Properties predicted by machine learning for materials that may not exist (not first-principles results):

When In5Ga6Ti (C2/m) is calculated with ML-DFT (r2SCAN), the optical absorption per unit volume of a small spherical particle in water between 700 and 1350 nm is 2.01 μm²/μm³. We ran ML-r2SCAN+rVV10 on Sm12In2Ge6Mo3Se8 (P2/m) and found that its optical absorption per unit volume of a small spherical particle in water between 700 and 1350 nm is 5.88 μm²/μm³. We ran ML-DFT (r2SCAN) on La3In11 (Immm) and found that its optical absorption per unit volume of a small spherical particle in water between 700 and 1350 nm is 3.50 μm²/μm³. We ran ML-DFT (r2SCAN) on Sc2Nb28Cr21Ga8Pd8 (R3m) and found that its optical absorption per unit volume of a small spherical particle in water between 700 and 1350 nm is 3.54 μm²/μm³. When Cu4Ir5Ge2 (C2/m) is calculated with ML-DFT (r2SCAN), the optical absorption per unit volume of a small spherical particle in water between 700 and 1350 nm is 4.31 μm²/μm³. When NbPu2O6 (Immm) is calculated with ML-r2SCAN+U, the optical absorption per unit volume of a small spherical particle in water between 700 and 1350 nm is 2.94 μm²/μm³. When La4Hf3Pt4 (Cmcm) is calculated with ML-DFT (r2SCAN), the optical absorption per unit volume of a small spherical particle in water between 700 and 1350 nm is 5.03 μm²/μm³. When Nb5VGa2 (I4/mmm) is calculated with ML-DFT (r2SCAN), the optical absorption per unit volume of a small spherical particle in water between 700 and 1350 nm is 3.60 μm²/μm³. We ran ML-DFT (r2SCAN) on Hf2TaBeNi5B (Pmm2) and found that its optical absorption per unit volume of a small spherical particle in water between 700 and 1350 nm is 4.96 μm²/μm³. We ran ML-r2SCAN+rVV10 on CoMnSe4 (P2/m) and found that its optical absorption per unit volume of a small spherical particle in water between 700 and 1350 nm is 6.70 μm²/μm³. We ran ML-DFT (r2SCAN) on Ti5PdPt4 (P4/mmm) and found that its optical absorption per unit volume of a small spherical particle in water between 700 and 1350 nm is 4.51 μm²/μm³. When Ca4YSe5 (I4/mmm) is calculated with ML-r2SCAN+rVV10, the optical absorption per unit volume of a small spherical particle in water between 700 and 1350 nm is 14.7 μm²/μm³. When VHf4 (R-3m) is calculated with ML-DFT (r2SCAN), the optical absorption per unit volume of a small spherical particle in water between 700 and 1350 nm is 5.04 μm²/μm³. We ran ML-DFT (r2SCAN) on Pt7InB2 (C222) and found that its optical absorption per unit volume of a small spherical particle in water between 700 and 1350 nm is 4.42 μm²/μm³. When BaCaCu2Al2 (P-3m1) is calculated with ML-DFT (r2SCAN), the optical absorption per unit volume of a small spherical particle in water between 700 and 1350 nm is 4.79 μm²/μm³. We ran ML-DFT (r2SCAN) on Zr4PdN2 (Cmcm) and found that its optical absorption per unit volume of a small spherical particle in water between 700 and 1350 nm is 5.53 μm²/μm³.